ML estimates for possibly hypothetical materials

We ran ML-r2SCAN meta-GGA on SAg4In (space group P4/mmm, No. 123) and found that its product of resistivity and electron mean free path along the most favourable axis is 16.6 ×10⁻¹⁶ Ω m². When TbB2C2 (space group P4/mbm, No. 127) is calculated with ML-r2SCAN meta-GGA, the product of resistivity and electron mean free path along the most favourable axis is 13.4 ×10⁻¹⁶ Ω m².